Compound & Theory & Remark & Density (d) [g/cm³] \\
\hline
amorphous 90.1SiO₂·8.2Al₂O₃·1.6B₂O₃ & ML-r2SCAN+rVV10 & a learned potential made the glass & 2.26 \\